Surrogate-model predictions

| crystal | case | theory | remark | (−/2−) level relative to the valence band maximum [eV] |
|---|---|---|---|---|
| beta-Si₃N₄ | N-site S adjacent to Si-site Ta | estimated HSE | shallow levels aren't counted | 4.74 |